Estimated by a model fitted to DFT

{"formula": "palladium diantimonide (110) [Pa-3]/titanium ditelluride (0001) [P-3m1]", "xc": "ML-r2SCAN+rVV10", "W_sep [J m⁻²]": 0.66}
{"formula": "Cu2HgGeS4(001) [I-42m]/sodium chloride (100) [Fm-3m]", "xc": "ML-r2SCAN+rVV10", "W_sep [J m⁻²]": 0.36}
{"formula": "ruthenium dioxide (101) [P42/mnm]/MgAu(110) [Pm-3m]", "xc": "ML-r2SCAN+rVV10", "W_sep [J m⁻²]": 2.26}
{"formula": "Hf3AlN(001) [Cmcm]/niobium diselenide (0001) [P63/mmc]", "xc": "ML-r2SCAN+rVV10", "W_sep [J m⁻²]": 2.18}
{"formula": "Fddd TiSi2(001) on Pm-3m FeNi3(100)", "xc": "ML-r2SCAN+rVV10", "W_sep [J m⁻²]": 5.17}
{"formula": "C2/m CoGe(001) on I4/mmm Gd2BiO2(101)", "xc": "ML-r2SCAN+rVV10", "W_sep [J m⁻²]": 2.03}
{"formula": "ZrRh3(100) [Pm-3m]/V2GaC(0001) [P63/mmc]", "xc": "ML-r2SCAN+rVV10", "W_sep [J m⁻²]": 5.6}
{"formula": "LiPd(10-10) [P-6m2]/silver copper sulfide (010) [Cmcm]", "xc": "ML-r2SCAN+rVV10", "remark": "this method failed a lab check: work of separation", "W_sep [J m⁻²]": 2.13}
{"formula": "titanium trialuminide (001) [I4/mmm]/Ta2Se(001) [P4/nmm]", "xc": "ML-r2SCAN+rVV10", "W_sep [J m⁻²]": 1.16}
{"formula": "diiron boride (211) [I4/mcm]/tantalum(100) [Im-3m]", "xc": "ML-r2SCAN+rVV10", "W_sep [J m⁻²]": 4.85}
{"formula": "TaNi2(112) [I4/mmm]/tungsten diselenide (0001) [P63/mmc]", "xc": "ML-r2SCAN+rVV10", "remark": "this method failed a lab check: work of separation", "W_sep [J m⁻²]": 1.17}
{"formula": "molybdenum phosphide (10-10) [P-6m2]/cadmium telluride (100) [F-43m]", "xc": "ML-r2SCAN+rVV10", "remark": "this method failed a lab check: work of separation", "W_sep [J m⁻²]": 0.72}
{"formula": "erbium arsenide (100) [Fm-3m]/TaRu(101) [P4/mmm]", "xc": "ML-r2SCAN+rVV10", "W_sep [J m⁻²]": 2.53}
{"formula": "ruthenium diboride (110) [Pmmn]/Ba3SnO(110) [Pm-3m]", "xc": "ML-r2SCAN+rVV10", "W_sep [J m⁻²]": 1.43}
{"formula": "Pm-3m TmAu(110) on P2/c InTaO4(010)", "xc": "ML-r2SCAN+rVV10", "remark": "this method failed a lab check: work of separation", "W_sep [J m⁻²]": 2.41}
{"formula": "P63/mmc Os(10-11) on Fm-3m DyH2(111)", "xc": "ML-r2SCAN+rVV10", "W_sep [J m⁻²]": 3.48}
{"formula": "LaRu2(110) [Fd-3m]/ZrMo2(110) [Fd-3m]", "xc": "ML-r2SCAN+rVV10", "W_sep [J m⁻²]": 5.39}
{"formula": "iron monostannide (20-21) [P6/mmm]/Pt3Si(110) [C2/m]", "xc": "ML-r2SCAN+rVV10", "W_sep [J m⁻²]": 2.77}
{"formula": "germanium(100) [Fd-3m]/Ba2ZnO3(001) [C2/c]", "xc": "ML-r2SCAN+rVV10", "W_sep [J m⁻²]": 1.24}
{"formula": "yttrium diboride (10-10) [P6/mmm]/yttrium monosilicide (001) [Cmcm]", "xc": "ML-r2SCAN+rVV10", "W_sep [J m⁻²]": 3.29}
{"formula": "film of strontium(111) on lanthanum oxyorthosilicate (−101) (X1 oxyorthosilicate type)", "xc": "ML-r2SCAN+rVV10", "remark": "this method failed a lab check: a work of adhesion's change between two substrates", "W_sep [J m⁻²]": 0.75}
{"formula": "niobium phosphide (103) [I41md]/potassium sulfide (110) [Fm-3m]", "xc": "ML-r2SCAN+rVV10", "remark": "this method failed a lab check: work of separation", "W_sep [J m⁻²]": 0.74}
{"formula": "Fm-3m TaN(100) on I222 Ag2BaSnS4(001)", "xc": "ML-r2SCAN+rVV10", "remark": "this method failed a lab check: work of separation", "W_sep [J m⁻²]": 1.2}
{"formula": "zirconium trialuminide (001) [I4/mmm]/praseodymium dihydride (110) [Fm-3m]", "xc": "ML-r2SCAN+rVV10", "W_sep [J m⁻²]": 1.51}
{"formula": "P63/mmc C(0001) on I4/mmm Gd2BiO2(001)", "xc": "ML-r2SCAN+rVV10", "W_sep [J m⁻²]": 1.32}
{"formula": "scandium monosilicide (010) [Cmcm]/Pt3Ge2(001) [Pnma]", "xc": "ML-r2SCAN+rVV10", "W_sep [J m⁻²]": 2.52}
{"formula": "Rb2PtS2(011) [Immm]/lanthanum oxytelluride (103) [I4/mmm]", "xc": "ML-r2SCAN+rVV10", "W_sep [J m⁻²]": 0.42}
{"formula": "Hf3Ge(110) [P42/n]/MgO2H2(0001) [P-3m1]", "xc": "ML-r2SCAN+rVV10", "remark": "this method failed a lab check: work of separation", "W_sep [J m⁻²]": 1.03}
{"formula": "CoPt(101) [P4/mmm]/lanthanum fluoride selenide (0001) [P63/mmc]", "xc": "ML-r2SCAN+rVV10", "remark": "this method failed a lab check: work of separation", "W_sep [J m⁻²]": 1.05}
{"formula": "barium trisulfide (100) [P-421m]/barium zinc oxysulfide (110) [Cmcm]", "xc": "ML-r2SCAN+rVV10", "W_sep [J m⁻²]": 1}
{"formula": "dicobalt silicide (100) [Pnma]/chromium aluminum carbide (0001) [P63/mmc]", "xc": "ML-r2SCAN+rVV10", "W_sep [J m⁻²]": 5.16}
{"formula": "P4/nmm InBi(001) on P4/mbm KAlF4(001)", "xc": "ML-r2SCAN+rVV10", "remark": "this method failed a lab check: work of separation", "W_sep [J m⁻²]": 0.22}